Surrogate-model predictions

surrogate r2SCAN+rVV10 predicts that Mo5Ge3 (110) on a zinc diphosphide (001) substrate (remark: this method failed a lab check: work of separation) has a work of separation of 1.9 J/m².
surrogate r2SCAN+rVV10 gives V2Se9 (110) on a K2PtS2 (011) substrate a work of separation of 0.4 J/m².
surrogate r2SCAN+rVV10 gives scandium trialuminide (100) on a niobium carbide (100) substrate a work of separation of 1.9 J/m².
surrogate r2SCAN+rVV10 gives I4/mcm Ta2Ni(101) on Imm2 SrSi6N8(100) (remark: this method failed a lab check: work of separation) a work of separation of 3.3 J/m².
surrogate r2SCAN+rVV10 gives YbIn (110) on a zirconium dihydride (101) substrate a work of separation of 1.8 J/m².
surrogate r2SCAN+rVV10 gives tungsten disilicide (001) on a ruthenium (10-11) substrate a work of separation of 5.1 J/m².
surrogate r2SCAN+rVV10 predicts that ruthenium diboride (100) on a hexagonal gallium nitride (0001)A substrate (remark: this method failed a lab check: work of separation) has a work of separation of 3 J/m².
surrogate r2SCAN+rVV10 gives iridium oxide (100) on a RbDyS2 (10-14) substrate (remark: this method failed a lab check: work of separation) a work of separation of 1.5 J/m².
surrogate r2SCAN+rVV10 gives ThRh3 (100) on a tungsten disilicide (001) substrate a work of separation of 5.6 J/m².
surrogate r2SCAN+rVV10 gives Pd3B (001) on a TiRu (110) substrate a work of separation of 4.2 J/m².
surrogate r2SCAN+rVV10 predicts that scandium monosulfide (100) on a Nb5Ge3 (211) substrate has a work of separation of 1.5 J/m².
surrogate r2SCAN+rVV10 gives Fm-3m La(111) on P63/mmc Pr(0001) a work of separation of 1.9 J/m².
surrogate r2SCAN+rVV10 gives titanium monoxide (20-1) on a potassium hydride (100) substrate (remark: this method failed a lab check: work of separation) a work of separation of 1 J/m².
surrogate r2SCAN+rVV10 gives IrGe (101) on a silver (110) substrate a work of separation of 2.2 J/m².
surrogate r2SCAN+rVV10 predicts that nickel carbide (01-12) on a gold (110) substrate has a work of separation of 3.2 J/m².
surrogate r2SCAN+rVV10 gives the interface between gold (111) and anti-CdI2-type tantalum hemicarbide (0001) (remark: this method has passed no lab check, and failed one on pairs that react) a work of separation of 4.1 J/m².